Predictions of a model fitted to DFT for real and hypothetical materials (not calculations)

We ran ML-r2SCAN on Mo3Rh2Pt3 (space group Immm) and found that its resistivity times mean free path is 9.8 ×10⁻¹⁶ Ω m². We ran ML-r²SCAN+U+rVV10 on AuVI6 (space group Cmcm) and found that its largest atomic moment is 1.95 μB.